## Lu3ZrNb3GeO13 (No. 2)
ML-r2SCAN+rVV10 results
E_form: -3.20 eV atom⁻¹

## Ba2PdGe6 (P-3m1), (10-11) surface
ML-r2SCAN meta-GGA results
γ_surf: 0.53 J/m²